Values estimated by a neural network for possibly hypothetical materials

| Crystal | Symmetry | Theory | E_coh (SOC) [eV atom⁻¹] |
|---|---|---|---|
| AgBiSn2O4 | #129 | ML-r²SCAN+rVV10 | 3.95 |
| BiCoC3O3 | #141 | ML-r²SCAN+rVV10 | 5.41 |
| Zr2Sn2Po2Se3S3 | #146 | ML-r²SCAN+rVV10 | 4.17 |
| K2BiYTe4 | #10 | ML-r²SCAN+rVV10 | 3.27 |
| AsOBr3 | #63 | ML-r²SCAN+rVV10 | 2.51 |
| Au6Ag2Hf | #12 | ML-DFT-r2SCAN | 3.92 |
| La2Rh4ZnSb3 | #115 | ML-DFT-r2SCAN | 4.68 |
| AuInGa | #166 | ML-DFT-r2SCAN | 3.11 |
| Rh3Ag2In | #123 | ML-DFT-r2SCAN | 3.96 |
| Y2NiIr3Si4 | P-4m2 | ML-DFT-r2SCAN | 6.08 |
| Sr3In2Si4 | #12 | ML-DFT-r2SCAN | 3.58 |
| Ba3Pt4Zn7 | #12 | ML-DFT-r2SCAN | 3.16 |
| NbZn5SbRuRh8 | #12 | ML-DFT-r2SCAN | 4.45 |
| LaNiAgBi2 | P4/nmm | ML-r²SCAN+rVV10 | 3.67 |
| Li2HgSiSeS3 | #8 | ML-DFT-r2SCAN | 3.38 |
| HfY8 | #139 | ML-DFT-r2SCAN | 4.19 |
| Mg3Mn2Zn2Co2 | #2 | ML-DFT-r2SCAN | 2.71 |
| FeRhIr3 | #2 | ML-DFT-r2SCAN | 5.86 |
| Mg3BeAg4P4Se16 | #164 | ML-r²SCAN+rVV10 | 3.23 |
| Co6PtGe | Pm-3 | ML-DFT-r2SCAN | 4.61 |
| TlLa3S5 | #12 | ML-DFT-r2SCAN | 5.20 |
| TiI5Br6 | #2 | ML-r²SCAN+rVV10 | 2.15 |
| AsP2AuO6 | #31 | ML-DFT-r2SCAN | 4.69 |
| Hf10Fe15As11 | #156 | ML-DFT-r2SCAN | 4.97 |
| ScPt6Sn | Fm-3m | ML-DFT-r2SCAN | 5.46 |
| TiV2Pd | P42/mmc | ML-DFT-r2SCAN | 4.75 |
| Am3In3Se2S4 | #122 | ML-DFT-r2SCAN | 3.94 |
| CaLa3DyZr3Sn2 | #25 | ML-DFT-r2SCAN | 4.43 |
| Ca4ScCo4Sn12Pt2 | P-3m1 | ML-DFT-r2SCAN | 3.83 |
| La4NbSi2Ni9S3 | #129 | ML-DFT-r2SCAN | 5.14 |
| CoCrTe2 | #173 | ML-r²SCAN+rVV10 | 3.41 |
| NiSb2H4F16 | P-1 | ML-r²SCAN+rVV10 | 3.63 |